Estimates, from a fitted model

# ML-estimated band gap [eV]; ML-estimated thermal conductivity [W/(cm K)]
Na<sub>0.75</sub>Rb<sub>0.25</sub>YbSe<sub>2</sub> 1.9 0.0144
CuGa<sub>0.62</sub>In<sub>0.38</sub>Te<sub>2</sub> 1.2 0.0358
tetragonal Ge3 K3 Na1 Se8 (P4/nbm, #125) 2.3 0.0074
tetragonal Cd1 Cs2 F4 (I4/mmm, #139) 6.5 0.0124
Rb1 Se4 Tb1 1.7 0.0106
Ga3 Ge7 Li3 S20 3.3 0.0172
BaMnOS 2.3 0.0201
KAl<sub>0.85</sub>B<sub>0.15</sub>SnS<sub>4</sub> 2.9 0.0112
Tl2PdGeSe4 1.0 0.0056
PrP<sub>0.05</sub>V<sub>0.95</sub>O<sub>4</sub> 3.3 0.056
Cu3Cd2As3Se8 1.3 0.0112
Sr<sub>8.007</sub>Si<sub>2.043</sub>Bi<sub>7.949</sub>S<sub>23.2</sub>O<sub>0.8</sub> 1.5 0.0057
orthorhombic Cs<sub>0.95</sub>Rb<sub>0.05</sub>GdZnSe<sub>3</sub> (Cmcm, #63) 2.9 0.0088
Ca0.04Mn0.96F2 (P42/mnm) 9.4 0.0448
Mg<sub>0.55</sub>S<sub>0.2</sub>Ga<sub>0.8</sub>Sb<sub>0.45</sub> 0.9 0.0227
K2 Li1 S4 V1 2.2 0.0133
SrMnSnS4 2.0 0.0126
In<sub>0.92</sub>Al<sub>0.08</sub>N 1.2 0.304
Sn<sub>0.84</sub>Ge<sub>0.16</sub>Se 0.9 0.0077
NaIrSe3 0.9 0.0236
tetragonal Hf1 S2 Te2 Zn2 (I4/mmm, #139) 1.1 0.0121
Br2 Ni1 O6 3.9 0.0298
O8 Sc2 Sn1 Te1 4.2 0.108
EuGa2O4 2.7 0.0413
Pr<sub>3</sub>WO<sub>6</sub>Cl<sub>2.91</sub>Br<sub>0.09</sub> 3.5 0.0142
CoO<sub>0.94</sub>F<sub>0.06</sub> 3.1 0.087
Zn<sub>0.01</sub>Ga<sub>0.99</sub>Sb<sub>0.99</sub>Se<sub>0.01</sub> 0.71 0.173
Ge<sub>0.08</sub>Ba<sub>0.92</sub>Se 2.8 0.0157
Ce<sub>0.98</sub>Y<sub>0.02</sub>O<sub>2</sub> 3.2 0.106
monoclinic Pd1 S4 Si1 (P2/m, #10) 1.6 0.147
CsInSn<sub>1.94</sub>Ge<sub>0.06</sub>Se<sub>6</sub> 1.9 0.0055
cubic Li<sub>0.75</sub>Na<sub>0.25</sub>F (Fm-3m, #225) 12.0 0.074